Task: estimate the ML-r2SCAN+rVV10 result for NaAgSn₂Si₃As₆ [I222, #23] (temperature: 300).
Answer: Tr(κL)/3 of the isotopically pure material at 300 K (BTE, r2SCAN functional) 1.0 W m⁻¹ K⁻¹

Task: estimate the ML-r²SCAN result for the (201̄) surface plane of GaSnPt₄ [P2/m, #10].
Answer: WF 5.0 eV

Task: estimate the ML-HSE06 result for the (011) surface of Ba2P2O7 [Pnma] (from the bulk band edges).
Answer: VBM depth below vacuum 5.9 eV

Q: What does ML-r²SCAN give for the a-ZrO₂/Ir₃Mo interface (remark: a learned potential made the glass; this method failed a lab check)?
A: The gate electrode EWF is 4.6 eV.

Q: What does an ML model of the study of a defect (r2SCAN, against HSE06's band edges, with one trapped carrier's self-interaction removed) give for the Br interstitial (Brᵢ) in ordered Sn₀.₇₅Ge₀.₂₅O₂ [Immm, #71] (remark: further charges may be stable)?
A: The ΔEf of the defect at midgap under optimal growth conditions for its formation is 6.9 eV.

Q: What does ML-r2SCAN+rVV10 give for amorphous (In₀.₄₅Sc₀.₃₅Al₀.₂)₂O₃ (remark: a learned potential made the glass)?
A: The Young modulus is 121 GPa.

Task: estimate the ML-r²SCAN result for the (100) surface of MgAu2F8 [I-4] (from the bulk band edges).
Answer: VBM depth below vacuum 9.8 eV

Task: estimate the ML-r²SCAN result for amorphous Hf-B-Si-O (cation ratio Hf:B:Si = 49:27:24) (remark: a learned potential made the glass).
Answer: static relative permittivity εr 10

Q: What does ML-r²SCAN give for the a-HfO₂/Sb₃Co interface (remark: a learned potential made the glass)?
A: The work of separation W_sep without relaxation is 0.3 J/m².

Task: estimate the ML-r2SCAN with HSE06 band edges result for a N atom occupying an O lattice site (N(O)) in Al₂Si₂O₇ [C2/c, #15] (in the growth that favours it most) (remark: further charges may be stable).
Answer: E_form (EF at midgap) 1.9 eV

Task: estimate the ML model of the study of a defect (r2SCAN, against HSE06's band edges) result for the H interstitial (Hᵢ) in ordered Mg₀.₂₅Zn₀.₇₅O [Cm, #8] (remark: further charges may be stable).
Answer: ΔEf of the defect at midgap under optimal growth conditions for its formation 0.6 eV

Task: estimate the ML-r²SCAN result for Ca₂Lu₂Si₂O₉ [P2₁/c, #14].
Answer: electronic dielectric permittivity εel (r2SCAN meta-GGA) 3.2

Task: estimate the ML-r2SCAN with HSE06 band edges result for ScGa2 on β-Ga2O3(-201) (remark: this method failed a lab check).
Answer: n-type Schottky barrier -0.3 eV

Task: estimate the ML-HSE06 result for Cs₂KThBr₆ [Fm3̄m, #225].
Answer: predicted Eg 1.6 eV

Q: What does ML-r2SCAN+rVV10 with HSE06 band edges give for a zinc(0001) [P6₃/mmc] contact on NbBO₄(110) [I4₁/amd] (remark: this method failed a lab check)?
A: The n-type Schottky barrier is 0.4 eV.

Task: estimate the ML-r2SCAN+rVV10 result for the chromium(100)/1L WSi₂N₄ contact.
Answer: ideal work of separation (unrelaxed) 1.2 J/m²

Task: estimate the ML-r2SCAN with HSE06's shift result for amorphous Ti60La30Al10 oxynitride with 5% N (remark: a learned potential made the glass; this method failed a lab check).
Answer: predicted optical band gap (Tauc) 4.0 eV

Task: estimate the ML-HSE06+D3 result for AgGaAl4S8 [F-43m].
Answer: predicted Eg 1.9 eV

Q: What does ML-r2SCAN+U give for Ti2CuMo2P6O24 [C2]?
A: The formation enthalpy is -2.5 eV atom⁻¹.

Task: estimate the ML-r2SCAN+rVV10 result for SrYAuTeSe₂ [Cmcm, #63].
Answer: effective mass of holes 0.5 mₑ

Task: estimate the ML model of the study of adsorption in HSE06+D4 (starting from r2SCAN's structures) result for the (001) surface plane of MgInAlO₄ [P4₁22, #91].
Answer: E_ads of CO (HSE06+D4) -0.8 eV

Q: What does ML-r2SCAN+rVV10 give for the (111̄) surface plane of Ag₃AlP₂ [P2, #3]?
A: The E_surf is 0.8 J/m².

Task: estimate the ML-r²SCAN result for RbTaVPO₈ [P1̄, #2].
Answer: CBM effective mass 4 mₑ

Q: What does ML-r2SCAN+rVV10 give for amorphous Ti67Ni14Nb14Zr5 oxide (remark: a learned potential made the glass)?
A: The Young modulus is 117 GPa.

Q: What does ML-r²SCAN give for the (132) surface plane of Mg₆CuAu₅ [Cmmm, #65]?
A: The E_surf is 0.9 J/m².

Q: What does ML-HSE06 give for Mg₂Ge₂Te₆ [C2/m, #12]?
A: The formation enthalpy is -0.4 eV atom⁻¹.

Q: What does ML-r2SCAN+rVV10 with HSE06 band edges give for a NaInSe₂(101̄4) [R3̄m]/copper aluminum disulfide (101) [I4̄2d] heterostructure?
A: The barrier height for holes going from NaInSe₂ to CuAlS₂ is -0.6 eV.

Task: estimate the ML-HSE06 result for Si on Ta's site in Sr3Ta6Si4O26 [P-62m] (remark: further charges may be stable).
Answer: (0/-1) acceptor level above the valence band 1.3 eV

Task: estimate the ML-RPBE result for the (100) surface plane of TbVO₄ [I4₁/amd, #141].
Answer: energy of nitrogen adsorption with the revised Perdew–Burke–Ernzerhof (RPBE) functional 2.9 eV

Q: What does ML-r2SCAN+rVV10 give for the ruthenium diboride (210) (ruthenium diboride type)/Cu₃Au(111) interface (remark: this method failed a lab check)?
A: The ideal work of separation (W_sep) is 2.9 J/m².

Q: What does ML-r2SCAN+rVV10 with HSE06 band edges give for monolayer Sb2Te3 on RhTe2 (remark: this method failed a lab check)?
A: The n-type Schottky barrier is 0.2 eV.

Q: What does ML-r2SCAN+rVV10 give for amorphous In-Si-Ge-O (cation ratio In:Si:Ge = 67:28:5) (remark: a learned potential made the glass)?
A: The Young modulus is 93 GPa.